| Crystal | Symmetry | System | Method | Remark | Result |
|---|---|---|---|---|---|
| Fe11Co2Pd3 | Pm-3m | - | ML-r2SCAN | - | interband contribution to ε_2 at 3 eV 15.7 |
| (010)-oriented Na3HoH6 surface | P21/c | from the bulk band edges | ML-HSE06 | 4f levels left out | electron affinity 1.08 eV |
| Cr15Rh | Pm-3m | - | ML-r2SCAN | - | interband contribution to ε_2 at 1 eV 22.1 |
| Eu7I12F2 | P-6 | - | ML-r2SCAN | - | valence band DOS mass 27.4 m_e |
| TiNi9Zn2 | P4/mmm | - | ML-r2SCAN | - | largest atomic magnetic moment 0.52 μ_B |
| Ca5CuPt6O18 | P-1 | - | ML-r2SCAN+U | - | valence-band separation E_v1 − E_v2 within the VBM spin channel 0.335 eV |
| YZr7Ta8Pd16 | Cm | - | ML-r2SCAN | - | λ at the reflectance dip 424 nm |
| K2(OH)3Br | C2/m | - | ML-r2SCAN+U shifted to the HSE06 gap | - | Abbe number 52.8 |
| (001)-oriented MnYGa2 surface | P4/mmm | - | ML-r2SCAN | - | isotropic surface stress f (tensile positive) 0.83 N/m |
| MnSi2Ni8BiN | Imm2 | - | ML-r2SCAN | - | interband contribution to ε_2 at 0.5 eV 66 |
| Gd2Mg2Tl2Sn3Ge4O22 | C2 | - | ML-r2SCAN | - | c_V(298 K) 0.375 J g⁻¹ K⁻¹ |
| Ba3ZrTi2O9 | Cm | C_O, Δμ at the growth limit of lowest defect ΔH_f | ML-r2SCAN with HSE06 band edges | further charges may be stable | formation energy (charge +2, Fermi level at VBM) -1.19 eV |
| Y2NiS | Cmcm | - | ML-r2SCAN | - | electronic density of states at the Fermi level N(E_F) 0.571 per eV per atom |
| Li3Tl(BO3)2 | P-1 | - | ML-r2SCAN | - | phonon band centre 500 cm-1 |
| Ba2AuGaN | P21/m | - | ML-r2SCAN+rVV10 | - | cell volume per atom 26.4 A^3/atom |
| Mn3Fe5B4 | Cmmm | - | ML-r2SCAN | - | magnetization M 1.607 μB per atom |